Crystal	Theory	Remark	Work of separation [J/m²]
P-3m1 La2O3(01-11) on R-3m Sr2NI(0001)	ML-r²SCAN+rVV10	this method failed a lab check	0.3
Xe(100)/Nb3Au(100) interface	ML-r²SCAN+rVV10	this method failed a lab check	0.4
I4/mcm Fe2B(101) on Pm-3m SrTiO3(100)	ML-r²SCAN+rVV10	this method failed a lab check	2.0
La2O2Te(103)/CaIn2P2(10-10) interface	ML-r²SCAN+rVV10	this method failed a lab check	0.7
Ca2Si(001)/Cu3Al(001) interface	ML-r²SCAN+rVV10	this method failed a lab check	1.9
Ba3In2O6(001)/La2SiO5(10-1) interface	ML-r²SCAN+rVV10	this method failed a lab check	1.0
Ge(100)/AgSbF6(100) interface	ML-r²SCAN+rVV10	this method failed a lab check	0.9
P-43m Cu3TaTe4(110) on Cmcm BaZnOS(010)	ML-r²SCAN+rVV10	this method failed a lab check	0.6